Estimated by a model fitted to DFT

surrogate r2SCAN+rVV10 gives Ti2GaN(10-10)/Zr2InN(0001) a work of separation of 2.04 J/m².

surrogate r2SCAN+rVV10 gives MoC(11-20)/InS(010) (remark: this method failed a lab check: work of separation) a work of separation of 2.29 J/m².